Surrogate-model predictions

Task: estimate the ML-r²SCAN+rVV10 result for Fm-3m Au(100) on R-3m Ba2NF(10-14) (remark: this method failed a lab check: work of separation).
Answer: work of separation 1.4 J/m²

Q: What does ML-r²SCAN+rVV10 give for Ir(110) [Fm-3m]/TiSi2(001) [Fddd]?
A: The work of separation is 5.1 J/m².

Task: estimate the ML-r²SCAN+rVV10 result for Pm-3m YMg(100) on R-3m KPrO2(0001) (remark: this method failed a lab check: work of separation).
Answer: work of separation 0.3 J/m²

Task: estimate the ML-r²SCAN+rVV10 result for BiTi8O7(010) [Cmmm]/Te2O5(100) [P21] (remark: this method failed a lab check: work of separation).
Answer: work of separation 3 J/m²